Neural-network predictions (not first-principles results)

1. La₂Mn₃Pt₅Rh₇ (P4/mmm, tetragonal): ML-DFT (r2SCAN) ΔE_f -0.55 eV atom⁻¹
2. CoFe2Te3 (Imm2): ML-DFT (r2SCAN) ΔE_f -0.04 eV atom⁻¹
3. LaPdAu (P6̄2m, hexagonal): ML-DFT (r2SCAN) ΔE_f -0.88 eV atom⁻¹
4. BPt₇Si₄ (P4̄3m, cubic): ML-DFT (r2SCAN) ΔE_f -0.50 eV atom⁻¹
5. Ca₈Ge₆Pt₁₂Au (Cm, monoclinic): ML-DFT (r2SCAN) ΔE_f -0.93 eV atom⁻¹
6. Na₂Ag₅Zn₅ (Pmmm, orthorhombic): ML-DFT (r2SCAN) ΔE_f -0.05 eV atom⁻¹
7. ScZrN (Pmmn, orthorhombic): ML-r2SCAN+rVV10 ΔE_f -1.42 eV atom⁻¹
8. MgFe4 (I4/m): ML-DFT (r2SCAN) ΔE_f 0.16 eV atom⁻¹